Estimated by a model fitted to DFT

α-Al2O3, single F interstitial and Y on the Al sublattice on neighbouring sites / ML-estimated HSE06 (remark: shallow levels aren't counted) / ε(+2/+1) referenced to the valence band edge: 0.02 eV
hafnon, HfSiO4, In_Si substitution beside Br on the O site / estimated HSE06 (remark: shallow levels aren't counted) / thermodynamic +1/0 level above the valence band: 1.04 eV